Output of a DFT surrogate for materials that may not exist (not first-principles results)

With ML-r2SCAN+rVV10, we obtain for a Td-WTe2 contact to 1L ZrSe2 an unrelaxed work of adhesion of 0.27 J/m2.
Calculations on a Ti2CCl2 contact to 1L GaSe with ML-r2SCAN+rVV10 yield an unrelaxed work of adhesion of 0.23 J/m2.
Calculations on a CuZn (110) contact to 1L WSi2N4 with ML-r2SCAN+rVV10 yield an unrelaxed work of adhesion of 0.36 J/m2.
Calculations on an Al (111) contact to 1L TiS3 with ML-r2SCAN+rVV10 yield an unrelaxed work of adhesion of 1.41 J/m2.
With ML-r2SCAN+rVV10, we obtain for a NbSe2 contact to 1L WS2 an unrelaxed work of adhesion of 0.30 J/m2.
With ML-r2SCAN+rVV10, we obtain for an Os (0001) contact to 1L α-In2Se3 (tetrahedral In down) an unrelaxed work of adhesion of 2.60 J/m2.
With ML-r2SCAN+rVV10, we obtain for an In (101) contact to 1L ZrSe2 an unrelaxed work of adhesion of 0.55 J/m2.
With ML-r2SCAN+rVV10, we obtain for a ZrSiS contact to 1L MoTe2 an unrelaxed work of adhesion of 0.32 J/m2.
Calculations on a Ga (010) contact to 1L GaSe with ML-r2SCAN+rVV10 yield an unrelaxed work of adhesion of 0.27 J/m2.
With ML-r2SCAN+rVV10, we obtain for an Al (100) contact to 1L MoSSe (S side down) an unrelaxed work of adhesion of 0.49 J/m2.
With ML-r2SCAN+rVV10, we obtain for a Re (10-10) contact to 1L ZrSe2 an unrelaxed work of adhesion of 1.93 J/m2.
With ML-r2SCAN+rVV10, we obtain for a NbC (100) contact to 1L SnS an unrelaxed work of adhesion of 0.76 J/m2.
Calculations on an Au (100) contact to 1L BiOI with ML-r2SCAN+rVV10 yield an unrelaxed work of adhesion of 0.48 J/m2.
Calculations on a NbS2 contact to 1L MoSSe (S side down) with ML-r2SCAN+rVV10 yield an unrelaxed work of adhesion of 0.34 J/m2.
Calculations on a graphite contact to 1L SnO with ML-r2SCAN+rVV10 yield an unrelaxed work of adhesion of 0.22 J/m2.
With ML-r2SCAN+rVV10, we obtain for monolayer PdS2 on Td-MoTe2 an unrelaxed work of adhesion of 0.28 J/m2.
Calculations on a NbSe2 contact to 1L WSSe (S side down) with ML-r2SCAN+rVV10 yield an unrelaxed work of adhesion of 0.30 J/m2.
With ML-r2SCAN+rVV10, we obtain for a CoSi2 (111) contact to 1L SnO an unrelaxed work of adhesion of 1.21 J/m2.
With ML-r2SCAN+rVV10, we obtain for a Ni (111) contact to 1L WSe2 an unrelaxed work of adhesion of 1.07 J/m2.
Calculations on monolayer PbI2 on Ni(111) with ML-r2SCAN+rVV10 yield an unrelaxed work of adhesion of 0.59 J/m2.
With ML-r2SCAN+rVV10, we obtain for a Co (0001) contact to 1L GeS an unrelaxed work of adhesion of 2.47 J/m2.
Calculations on a NiAl (110) contact to 1L PtSe2 with ML-r2SCAN+rVV10 yield an unrelaxed work of adhesion of 1.09 J/m2.
Calculations on a VN (100) contact to 1L PtSe2 with ML-r2SCAN+rVV10 yield an unrelaxed work of adhesion of 0.81 J/m2.
Calculations on monolayer SnO on Al(110) with ML-r2SCAN+rVV10 yield an unrelaxed work of adhesion of 0.63 J/m2.